Neural-network predictions for real and hypothetical materials (not simulated directly)

| compound | symmetry | functional | result |
|---|---|---|---|
| BiGa₆O₁₃Pt₂Zr₃ | R3 | ML-DFT (r2SCAN) | Drude plasma frequency 2.15 eV |
| MgBr₂·2H₂O | C2/c | ML-DFT (r2SCAN) | effective mass (holes) 2.30 m_0 |